Estimated by a model fitted to DFT

estimated r2SCAN+rVV10 gives ZrTe (11-20)/MgAg (100) a work of separation per unit area of 1.39 J/m^2.
estimated r2SCAN+rVV10 predicts that the MoB2 (10−14) (rhombohedral MoB2 structure)–Ce (111) interface (remark: this method has passed no lab check, and failed one on pairs that react) has an interface separation energy of 3.51 J/m^2.
estimated r2SCAN+rVV10 predicts that LaMg (110)/B6O (01-12) (remark: this method failed a lab check: work of separation) has a work of separation per unit area of 3.44 J/m^2.
estimated r2SCAN+rVV10 predicts that FeAs2 (101)/PdSe2 (001) has a work of separation per unit area of 1.52 J/m^2.
estimated r2SCAN+rVV10 gives P63mc GaN(0001)A on Pnma BaCO3(001) a work of separation per unit area of 1.2 J/m^2.
estimated r2SCAN+rVV10 predicts that Pd2Si (0001)/SiC (111)B [F-43m] (remark: this method failed a lab check: work of separation) has a work of separation per unit area of 3.7 J/m^2.
estimated r2SCAN+rVV10 predicts that ScPtSb (110)/ZnSiAs2 (110) has a work of separation per unit area of 1.41 J/m^2.
estimated r2SCAN+rVV10 gives VNi3 (112)/CuAlS2 (101) (remark: this method failed a lab check: work of separation) a work of separation per unit area of 1.98 J/m^2.
estimated r2SCAN+rVV10 predicts that LaCu2 (10-10)/Mo2N (101) has a work of separation per unit area of 4.05 J/m^2.
estimated r2SCAN+rVV10 predicts that I4/mmm Mn2Au(001) on P-3m1 La2O3(0001) (remark: this method failed a lab check: work of separation) has a work of separation per unit area of 1.53 J/m^2.
estimated r2SCAN+rVV10 predicts that hexagonal NbN (10-11)/AlAs (110) (remark: this method failed a lab check: work of separation) has a work of separation per unit area of 2.32 J/m^2.
estimated r2SCAN+rVV10 gives P21/c La2Si2O7(011) on Pnma LaGaO3(001) a work of separation per unit area of 1.07 J/m^2.